The numbers that follow are not calculations or measurements: all are machine-learned estimates of what the specified method would give. Some random noise has been added.

Modelling one Cd atom in place of a host Si atom with substitutional Ca as its nearest neighbour in silicon (remark: all defects neutral) with surrogate HSE06, one finds that the pair binding energy is about 1.94 eV.
Here the neutral complex binding energy for substitutional La on the Si site with an interstitial Zn atom as its nearest neighbour in Si is given by surrogate HSE06 as about 2.8 eV.
The surrogate HSE06 result for the trap binding energy (last interstitial only, all species neutral, positive if trapped) of the Fe interstitial attached to a vacant site bordered by three Ga in substitutional positions in germanium is 2.7 eV.
The total binding energy (energy released on assembling the neutral cluster from isolated neutral defects) that surrogate HSE06 assigns to a single SnBe3V defect in Si (Fd-3m) is 5.5 eV.
Using surrogate HSE06, we find that the binding energy for the F interstitial and the Li-on-Ge substitution in adjacent positions in the germanium lattice (remark: all defects neutral) is about 1.8 eV.
System: one Cr atom in place of a host Si atom in the first coordination shell of the Nb_Ge substitutional defect in SiGe (F-43m); functional: surrogate HSE06; binding energy (separated minus paired, all defects neutral): 2.45 eV.
